orthorhombic MnFeAl3 in Cmcm, orthorhombic, (011) surface / ML-r2SCAN / work function: 4.3 eV
monoclinic Li2ScAl2B4NO10 in C2, monoclinic / ML-HSE06 / estimated band gap: 5.9 eV
tetragonal TiRh4Zn2Si in P4/mmm, tetragonal / ML-r2SCAN / phonon-limited resistivity at 300 K: 11 μΩ cm
a-(ZnO)0.701(Al2O3)0.156(Ga2O3)0.143 / ML-r2SCAN+rVV10 (remark: a learned potential made the glass) / Young's modulus: 101 GPa
amorphous ScTaO4 on monolayer WS2 / ML-r2SCAN with hybrid band edges (remark: a learned potential made the glass; this method failed a lab check) / electron barrier: 1.3 eV
orthorhombic In2SnO5 in Cmc21, orthorhombic, (310) surface / ML-r2SCAN / ionization energy: 6.6 eV
tetragonal Mn (manganese) in I41/amd, tetragonal, Ir as a dilute alloying solute / ML-r2SCAN / heat of solution from its element: -1.1 eV
La2Rh4Bi3 in Cmce / ML-r2SCAN / mean linear thermal expansion at 300 K: 14 ppm/K
orthorhombic ZrPdCu in Cmcm, orthorhombic, Cu–Pd exchange defect, charge: 0 / ML-r2SCAN / energy to exchange two nearby atoms: 0.5 eV
orthorhombic TbWB4 in Pbam, orthorhombic / ML-r2SCAN / mean linear thermal expansion at 300 K: 5 ppm/K
tetragonal La18Zn5Ni6Sb12Ru3 in I4/m, tetragonal / ML-r2SCAN+rVV10 / plasma frequency: 1.5 eV
P42/mnm MoO2(100) on Pmmn RuB2(001), fit 2 / ML-r2SCAN+rVV10 (remark: this method failed a lab check) / work of separation: 1.7 J/m²